Surrogate-model predictions

Formula & Symmetry & System & Functional & Remark & Result \\
\hline
crystalline InGaZnO4, with Ga and Zn ordered in rows & - & W atom occupying a Zn site beside an As_Zn substitution & ML-predicted HSE06 & shallow levels aren't counted & location of ε(+6/+5) above the valence band edge 0.81 eV \\
hafnon, HfSiO4 & - & Sr substituting for Si beside Mg at a Si site & ML-HSE06 & shallow levels aren't counted & ε(-2/-3) − E_V 2.86 eV \\
Si-I & - & oxygen at an interstitial site paired with vanadium at an interstitial site & ML-predicted hybrid DFT (HSE06) & - & binding energy of the complex for n-type limit, E$_F$ = E$_c$ (positive = bound) 0.66 eV \\
YOF & R-3m & N(i) in the +1 charge state, rhombohedral & estimated HSE06 & - & rate-limiting migration barrier 1.51 eV \\
C & Fd-3m & nearest-neighbor pair of Se on the C site and Sb substituting for C & ML-HSE06 & - & binding energy (positive if they attract) (Sb_C(+1) + Se_C(+2) → Sb_C–Se_C(+3)) -3.63 eV \\
2H-MoS2 & P63/mmc & scandium atom occupying a molybdenum site beside sodium at a molybdenum site & estimated HSE06 & - & binding energy at E_F = the valence band's top 0.81 eV \\
cubic Y2O3 & Ia-3 & Li_Y-V_Y pair & ML-estimated HSE06 & - & association energy for Li_Y(-2) + v_Y(0) → Li_Y–v_Y(-2) 0.91 eV \\
GaN & - & Mn_Ga bound to a nearest-neighbour Ga vacancy in charge state +1, wurtzite & surrogate r2SCAN & - & migration barrier 2.71 eV \\
rutile GeO2 & - & nearest-neighbour configuration of Ga at a site normally held by Ge and substitutional As on the Ge site & surrogate HSE06 & - & binding energy (positive if they attract) (As_Ge(+1) + Ga_Ge(-1) → As_Ge–Ga_Ge(0)) 0.46 eV \\
bixbyite Sc2O3 & - & S-on-O substitution directly beside the N_O substitutional defect & estimated HSE06 & - & binding energy at E_F = the conduction band's bottom 0.03 eV \\
Ga2O3 & - & As(i) [+1], β-phase & estimated r2SCAN & - & diffusion barrier 0.61 eV \\
GaSb & F-43m & interstitial La diffusion, zinc-blende, charge +3 & estimated HSE06 & - & rate-limiting migration barrier 1.58 eV \\
TiSi2 & Fddd & Ag(Si) diffusing via V(Si), C54 & estimated r2SCAN & - & kinetic barrier to long-range diffusion 1.4 eV \\
α-Al2O3 & - & interstitial Cu beside Sc in place of one Al atom & surrogate HSE06 & - & energy released by the reaction Sc_Al(0) + Cu_i(+1) → Sc_Al–Cu_i(+1) 0.32 eV \\
4H-SiC & P63mc & substitutional N on the Si site directly beside S at a site normally held by C & ML-predicted HSE06 & - & binding energy with pair and constituents neutral 3.06 eV \\
bixbyite In2O3 & - & single Li atom replacing In directly beside an interstitial O atom & ML-estimated HSE06 & - & binding energy for E_F pinned at mid-gap 2.09 eV \\
alpha-quartz SiO2 & - & P_Si-S_O pair & ML-predicted HSE06 & shallow levels aren't counted & transition level below conduction band (+2/+1) 7.76 eV \\
zircon-type ZrSiO4 & - & P_Si-Fe_i complex & ML-predicted HSE06 & shallow levels aren't counted & energy of the +4/+3 transition above the valence band top 0.88 eV \\
CuAu-I ordered InGaAs2 & - & complex of W occupying one In site and a single Ti atom replacing In at nearest-neighbour separation, an ordered alloy & estimated HSE06 & - & binding energy (Fermi level at mid-gap) -0.2 eV \\
zinc-blende GaP & - & Ba substituting for Ga paired with Si at a Ga site & ML-estimated HSE06 & - & binding energy of the +2 complex 0.16 eV \\
zinc-blende GaAs & - & Ge in interstitial configuration in the -2 charge state & ML-r2SCAN & - & hopping barrier for long-range diffusion 0.93 eV \\
hexagonal La2O3 & - & C_O-O_i pair & surrogate HSE06 & shallow levels aren't counted & -2/-4 ionization level above the VBM 4.02 eV \\
rutile SnO2 & - & Al at a site normally held by Sn directly beside Ca substituting for Sn & estimated HSE06 & - & binding energy with the Fermi level at the conduction band's bottom -0.71 eV \\
HfO2 & Pca21 & Zr occupying one Hf site in the first coordination shell of W substituting for Hf & ML-HSE06 & - & binding energy, neutral complex from neutral partners 0 eV \\
zinc-blende ZnSe & - & first-neighbour pair formed by interstitial Fe and an interstitial Co atom & ML-HSE06 & - & energy gain upon Co_i(0) + Fe_i(0) → Co_i–Fe_i(0) 0.31 eV \\
alpha-SnO & P4/nmm & In_Sn-Mg_Sn complex & ML-estimated HSE06 & - & neutral-state association energy 0.08 eV \\
rock-salt MgO & - & complex of Ga at an O site and interstitial Li & ML-predicted HSE06 & - & binding energy (attraction positive) for Ga_O(-1) + Li_i(+1) → Ga_O–Li_i(0) 0.82 eV \\
zinc-blende BAs & - & complex of an interstitial K atom and Ga at a site normally held by B at nearest-neighbour separation & surrogate HSE06 & - & equilibrium binding energy at the valence band's top 0.17 eV \\
CdTe & F-43m & interstitial N atom, q = +1, zinc-blende & ML-estimated HSE06 & - & rate-limiting migration barrier 0.97 eV \\
AlN & - & Pd_int carrying total charge +1, wurtzite & ML-predicted r2SCAN & - & migration barrier 0.92 eV \\
monoclinic ZrO2 & P21/c & one Lu atom in place of a host Zr atom as a nearest neighbour of interstitial O & surrogate HSE06 & - & complex binding energy, Lu_Zr(0) + O_i(+2) → Lu_Zr–O_i(+2) 0.7 eV \\
sinoite (Si2N2O) & - & C_N-Hf_Si pair & estimated HSE06 & - & binding energy (positive if they attract) (C_N(0) + Hf_Si(0) → C_N–Hf_Si(0)) -0.36 eV \\